Crystal & Functional & Remark & Electron barrier from the first layer into the second [eV] \\
\hline
Al0.8125Ga0.1875As0.625P0.375–aluminum phosphide heterointerface on GaP(001) & ML-HSE06 + spin-orbit coupling & this method failed a lab check & -0.17 \\
cadmium selenide–AlP1−xSbx (x = 0.875) heterointerface on GaSb(001) & ML-HSE06 + spin-orbit coupling & this method failed a lab check & 1.14 \\
In0.125Al0.1875Ga0.6875P–InxGa1−xN (x = 0.0625) heterointerface on GaN(0001) & ML-HSE06 + spin-orbit coupling & this method failed a lab check & -0.25 \\
In0.3125Ga0.6875As0.25P0.75/In0.375Al0.625As0.25P0.75 on InP(001) & ML-HSE06 + spin-orbit coupling & this method failed a lab check & 0.21 \\
In0.6875Ga0.3125As0.625P0.375–AlAs1−xSbx (x = 0.625) heterointerface on InP(001) & ML-HSE06 + spin-orbit coupling & this method failed a lab check & 0.83 \\
AlxGa1−xN (x = 0.5625)–In0.125Al0.375Ga0.5N heterointerface on AlN(0001) & ML-HSE06 + spin-orbit coupling & this method failed a lab check & -0.72 \\
AlxGa1−xN (x = 0.5)–InxAl1−xN (x = 0.125) heterointerface on AlN(0001) & ML-HSE06 + spin-orbit coupling & this method failed a lab check & -0.06 \\
Si1−xGex (x = 0.1875)–InxGa1−xP (x = 0.5625) heterointerface on Si(001) & ML-HSE06 + spin-orbit coupling & this method failed a lab check & 0.30 \\
In0.0625Ga0.9375As0.8125Sb0.1875/Hg0.5Cd0.5S0.625Se0.375 on InP(001) & ML-HSE06 + spin-orbit coupling & this method failed a lab check & -0.64 \\
In0.3125Ga0.6875As/GaAs0.75Sb0.25 on InP(001) & ML-HSE06 + spin-orbit coupling & this method failed a lab check & 0.23 \\
InxGa1−xAs (x = 0.25)–Al0.375Ga0.625As0.9375Sb0.0625 heterointerface on Ge(001) & ML-HSE06 + spin-orbit coupling & this method failed a lab check & 0.52 \\
ZnS1−xTex (x = 0.4375)–Al0.125Ga0.875As0.625Sb0.375 heterointerface on GaSb(001) & ML-HSE06 + spin-orbit coupling & this method failed a lab check & -0.42 \\
InxGa1−xSb (x = 0.0625)–In0.625Al0.375As0.8125Sb0.1875 heterointerface on AlAs0.25Sb0.75(001) & ML-HSE06 + spin-orbit coupling & this method failed a lab check & -0.41 \\
ZnS0.375Te0.625/Al0.9375Ga0.0625As on In0.75Ga0.25As(001) & ML-HSE06 + spin-orbit coupling & this method failed a lab check & -0.13 \\
gallium antimonide–In0.0625Al0.75Ga0.1875As heterointerface on In0.875Al0.125As(001) & ML-HSE06 + spin-orbit coupling & this method failed a lab check & -0.16 \\
Al0.6875Ga0.3125As0.375Sb0.625/Al0.75Ga0.25Sb on CdTe(110) & ML-HSE06 + spin-orbit coupling & this method failed a lab check & 0.48 \\
In0.5Al0.0625Ga0.4375As/In0.3125Al0.6875P on MgS0.625Se0.375(110) & ML-HSE06 + spin-orbit coupling & this method failed a lab check & 0.38 \\
AlxGa1−xSb (x = 0.5625)–InAs1−xSbx (x = 0.1875) heterointerface on Al0.5625Ga0.4375Sb(001) & ML-HSE06 + spin-orbit coupling & this method failed a lab check & -1.31 \\
In0.75Al0.25As0.3125P0.125Sb0.5625–CdxMg1−xSe (x = 0.3125) heterointerface on MgS0.3125Te0.6875(001) & ML-HSE06 + spin-orbit coupling & this method failed a lab check & 0.26 \\
AlxGa1−xP (x = 0.5625)–ZnxMg1−xSe (x = 0.6875) heterointerface on GaAs(001) & ML-HSE06 + spin-orbit coupling & this method failed a lab check & 0.18 \\
GaAs0.625P0.375/InAs0.75P0.25 on In0.25Al0.75As(001) & ML-HSE06 + spin-orbit coupling & this method failed a lab check & -0.55 \\
InxAl1−xP (x = 0.0625)–Si1−xGex (x = 0.75) heterointerface on Ge(110) & ML-HSE06 + spin-orbit coupling & this method failed a lab check & 0.17 \\
aluminum antimonide–AlAs1−xSbx (x = 0.625) heterointerface on In0.625Al0.375As(001) & ML-HSE06 + spin-orbit coupling & this method failed a lab check & 0.00 \\
indium arsenide–In0.125Al0.5625Ga0.3125As0.5Sb0.5 heterointerface on In0.125Al0.875Sb(001) & ML-HSE06 + spin-orbit coupling & this method failed a lab check & 0.94 \\